{"compound": "diamond (110)–Hf3Rh5 interface", "method": "ML-r2SCAN with HSE06 band edges", "remark": "this method failed a lab check", "electron barrier [eV]": 4.30}
{"compound": "Ni3B on O-terminated diamond(110)", "method": "ML-r2SCAN with HSE06 band edges", "remark": "this method failed a lab check", "electron barrier [eV]": 3.35}
{"compound": "Si (110)–Mo2B interface", "method": "ML-r2SCAN with HSE06 band edges", "remark": "this method failed a lab check", "electron barrier [eV]": 0.47}
{"compound": "Ni3Sb on ZnS(001)", "method": "ML-r2SCAN with HSE06 band edges", "remark": "this method failed a lab check", "electron barrier [eV]": 1.52}
{"compound": "Ta5Sb4 on Si(111), with segregated In", "method": "ML-r2SCAN with HSE06 band edges", "remark": "this method failed a lab check", "electron barrier [eV]": 0.54}
{"compound": "β-Ga2O3 (001)–FeGe interface", "method": "ML-r2SCAN with HSE06 band edges", "remark": "this method failed a lab check", "electron barrier [eV]": 0.79}
{"compound": "Ga2AsSb (110)–ZrOs interface", "method": "ML-r2SCAN with HSE06 band edges", "remark": "this method failed a lab check", "electron barrier [eV]": -0.02}
{"compound": "AlN (0001)–Mo3Si interface", "method": "ML-r2SCAN with HSE06 band edges", "remark": "this method failed a lab check", "electron barrier [eV]": 2.43}
{"compound": "CdSe (000-1)–PdSn interface", "method": "ML-r2SCAN with HSE06 band edges", "remark": "this method failed a lab check", "electron barrier [eV]": 0.11}
{"compound": "α-Ga2O3 (0001)–Fe3Pt interface", "method": "ML-r2SCAN with HSE06 band edges", "remark": "this method failed a lab check", "electron barrier [eV]": 1.16}
{"compound": "CdS (0001)–HfIr3 interface", "method": "ML-r2SCAN with HSE06 band edges", "remark": "this method failed a lab check", "electron barrier [eV]": -0.18}
{"compound": "CdZnTe2 (110)–RhBi interface", "method": "ML-r2SCAN with HSE06 band edges", "remark": "this method failed a lab check", "electron barrier [eV]": 0.75}
{"compound": "Cu3Se2 on H-terminated diamond(111)", "method": "ML-r2SCAN with HSE06 band edges", "remark": "this method failed a lab check", "electron barrier [eV]": 4.80}
{"compound": "AlGaN2 (10-10)–Fe interface", "method": "ML-r2SCAN with HSE06 band edges", "remark": "this method failed a lab check", "electron barrier [eV]": 1.93}
{"compound": "6H-SiC (0001)–TiGe2 interface", "method": "ML-r2SCAN with HSE06 band edges", "remark": "this method failed a lab check", "electron barrier [eV]": 0.89}
{"compound": "GaN (10-10)–Ba interface", "method": "ML-r2SCAN with HSE06 band edges", "remark": "this method failed a lab check", "electron barrier [eV]": 0.92}
{"compound": "3C-SiC (100)–InP3 interface", "method": "ML-r2SCAN with HSE06 band edges", "remark": "this method failed a lab check", "electron barrier [eV]": 0.17}
{"compound": "AlN (10-10)–Hf5Sn3 interface", "method": "ML-r2SCAN with HSE06 band edges", "remark": "this method failed a lab check", "electron barrier [eV]": 2.40}
{"compound": "diamond (100)–RhGa interface", "method": "ML-r2SCAN with HSE06 band edges", "remark": "this method failed a lab check", "electron barrier [eV]": 4.59}
{"compound": "Hf3Rh5 on CdS(10-10)", "method": "ML-r2SCAN with HSE06 band edges", "remark": "this method failed a lab check", "electron barrier [eV]": 0.10}
{"compound": "GaN (000-1)–HfSi2 interface", "method": "ML-r2SCAN with HSE06 band edges", "remark": "this method failed a lab check", "electron barrier [eV]": 0.90}
{"compound": "Pt3In on AlP(110)", "method": "ML-r2SCAN with HSE06 band edges", "remark": "this method failed a lab check", "electron barrier [eV]": 0.87}
{"compound": "Ta2C on Si(111)", "method": "ML-r2SCAN with HSE06 band edges", "remark": "this method failed a lab check", "electron barrier [eV]": 0.39}
{"compound": "CdS (000-1)–V3Rh interface", "method": "ML-r2SCAN with HSE06 band edges", "remark": "this method failed a lab check", "electron barrier [eV]": 0.41}
{"compound": "YGe on β-Ga2O3(-201)", "method": "ML-r2SCAN with HSE06 band edges", "remark": "this method failed a lab check", "electron barrier [eV]": -0.22}
{"compound": "AlGaN2 (0001)–NbCr2 interface", "method": "ML-r2SCAN with HSE06 band edges", "remark": "this method failed a lab check", "electron barrier [eV]": 1.30}
{"compound": "Sc5Sn3 on SiGe(110)", "method": "ML-r2SCAN with HSE06 band edges", "remark": "this method failed a lab check", "electron barrier [eV]": 0.50}
{"compound": "GaN (000-1)–Na interface", "method": "ML-r2SCAN with HSE06 band edges", "remark": "this method failed a lab check", "electron barrier [eV]": 2.33}
{"compound": "6H-SiC (0001)–Ni3Sn4 interface", "method": "ML-r2SCAN with HSE06 band edges", "remark": "this method failed a lab check", "electron barrier [eV]": 1.18}
{"compound": "Si (110)–CrSi interface, with Te segregated at the interface", "method": "ML-r2SCAN with HSE06 band edges", "remark": "this method failed a lab check", "electron barrier [eV]": 0.25}
{"compound": "AuCu on GaN(000-1)", "method": "ML-r2SCAN with HSE06 band edges", "remark": "this method failed a lab check", "electron barrier [eV]": 2.30}
{"compound": "Cd on ZnO(10-10)", "method": "ML-r2SCAN with HSE06 band edges", "remark": "this method failed a lab check", "electron barrier [eV]": 0.08}